Surrogate-model predictions

Within ML-r²SCAN+rVV10, ZnSnP2(110) (I-42d) on top of YScO3(100) (Pnma) is found to have a work of interfacial separation of 1.29 J m-2. Pmmn Cu3Al(021) on Fm-3m Au(111) was studied in ML-r²SCAN+rVV10, where its work of interfacial separation equals 2.82 J m-2. Mg(0001) (P63/mmc) on top of Sc3InN(110) (Pm-3m) was studied in ML-r²SCAN+rVV10, where its work of interfacial separation equals 1.32 J m-2. Ti3B4(001) (Immm) on top of VIr3(110) (Pm-3m) was studied in ML-r²SCAN+rVV10, where its work of interfacial separation equals 4.97 J m-2. Within ML-r²SCAN+rVV10, HfO2(100) (Pca21) on top of CdCN2(01-12) (R-3m) is found to have a work of interfacial separation of 1.04 J m-2. P63/mmc Re(0001) on Pm-3n Mo3Ge(111) was studied in ML-r²SCAN+rVV10, where its work of interfacial separation equals 4.78 J m-2. YIr2(110) (Fd-3m) on top of Ca3AsN(100) (Pnma) was studied in ML-r²SCAN+rVV10 (remark: this method failed a lab check: work of separation), where its work of interfacial separation equals 2.24 J m-2. SnS2(0001) (P-3m1) on top of In4Sn3O12(01-1) (P-1) was studied in ML-r²SCAN+rVV10, where its work of interfacial separation equals 0.37 J m-2.